Surrogate-model predictions

cubic TiC(100)/CsCl-type TmTl(110) interface
functional: ML-estimated r²SCAN+rVV10
ideal work of separation: 2.23 J/m2

B2 HoMg(100)/hexagonal Ti(0001) interface
functional: ML-estimated r²SCAN+rVV10
ideal work of separation: 2.91 J/m2